Estimates, from a fitted model

Table. ML-estimated melting point [kelvin].
DyFCo | 1571
Fe3Rh | 1643
P-1 N₄₀H₄₂ | 274
WTi₂ | 2050
Bi₃K₃NiZr₆ | 1439
BrCuSb₂Se₃ | 713
Rb₇Eu₂FeCl₁₆ | 829
Pnnm RbAs2 | 907
Sr3SeS6 | 1198
ReZn2 | 1557
orthorhombic dysprosium indate | 2327
PI₃O | 429
LaCdI₅ | 784
EuGe₁₂Pd₄ | 984
PdPt2 | 1896
InNO3 | 799
In₃Pd | 771
NaTl₃B₃F₁₃ | 539
ZnK2SiTe4 | 1018
NdDy₂Fe₅O₁₂ | 1830
KZnH₃ | 589
Cu2Sn(AsSe3)2 | 757
Ama2 EuCdFeSe4 | 1217
Si₂Cl | 916